A fitted model's guesses for known or invented materials (not first-principles results)

Calculations on a-Si₀.₅₄B₀.₂₈Al₀.₁₈O₁.₀₂N₀.₅ with ML-r2SCAN with HSE06's shift (remark: a learned potential made the glass; this method failed a lab check) yield an estimated Tauc band gap of 5.50 eV.